Properties predicted by machine learning for known or invented materials (not first-principles results):

Within ML-r²SCAN, TaRhPt3 [C2/c] is found to have an estimated band gap of 0.00 eV.